Estimates, from a fitted model

# ML-estimated cell parameter a [angstroms]; ML-estimated atomic volume [Å³]; ML-estimated incompressibility [GPa]; ML-estimated coefficient of thermal conductivity [W/(m K)]
R-3m Ce0.8Gd0.2: 5.114 33.7 23.7 7.3
R-3m CuFe0.9736Ca0.0264O2: 3.135 11.37 152 6.4
I4mm Rb₆PbO₅: 8.56 22.7 32.3 0.94
R3̄m Ag₇Sb₂: 5.606 18.78 79 32.0
P6/mmm ErP2: 5.363 19.12 90 6.4
I4/mmm Y₂Ga₄FeGe₂: 4.132 18.56 89 13.2
P4/mmm Ca₀.₀₁Sr₁.₉₉MnAlO₅.₅: 4.564 11.72 145 4.47
P4/mnc La₂Fe₃Si₅: 6.99 16.57 119 3.08